Estimates, from a fitted model

Columns: ML-estimated highest phonon frequency [cm⁻¹]; ML-estimated modulus of rigidity [GPa]; ML-estimated thermal conductivity [W/(m K)]
EuF$_4$Na 420 30 3.36
IrTe$_4$Ti 249 26 2.30
Si0.8685Ge0.0965Al0.041O2H0.017 1247 43 4.01
In2Sn2O7 771 90 4.38
NaCeAs2 239 27 1.58
FeH$_6$Zn$_2$ 1967 40 2.20
Ca$_4$IrO$_{12}$Ti$_3$ 794 79 2.21
CdKN 386 29 5.7
MnSc5O8 690 77 5.3
INSn 714 22 5.0
Ba$_{0.76}$Ge$_{0.24}$Se 195 21 0.88
CCuGe 967 51 9.9
O$_{10}$Pr$_4$Zn$_3$ 608 59 2.64
CoLi$_2$Mo$_2$O$_8$ 915 35 2.15
Pd$_3$Se$_{16}$Ta$_4$ [C2/m] 280 20 4.30
SrGaSnF 292 23 6.0